{"compound": "crystalline Ta3AlN4 on a-ZrO2", "method": "ML-r²SCAN", "remark": "a learned potential made the glass; this method failed a lab check", "effective workfunction Φ_eff [eV]": 3.9}
{"compound": "crystalline C3Cd on a-ZrO2", "method": "ML-r²SCAN", "remark": "a learned potential made the glass; this method failed a lab check", "effective workfunction Φ_eff [eV]": 4.0}
{"compound": "Ta3V on a-Al2O3", "method": "ML-r²SCAN", "remark": "a learned potential made the glass; this method failed a lab check", "effective workfunction Φ_eff [eV]": 3.8}
{"compound": "largely disordered VTa on a-ZrO2, with 2 O/nm² at the interface", "method": "ML-r²SCAN", "remark": "a learned potential made the glass; this method failed a lab check", "effective workfunction Φ_eff [eV]": 3.7}